Calculated results with some random noise added

Within approximate HSE06 hybrid DFT, a complex of Ga substituting for Zr and Ta substituting for Zr (Ga_Zr–Ta_Zr) in baddeleyite (ZrO2) (remark: some electrons of Ga_Zr–Ta_Zr(-3) may be the host's own) is found to have an E(3-/1-) - E_VBM of 5.44 eV.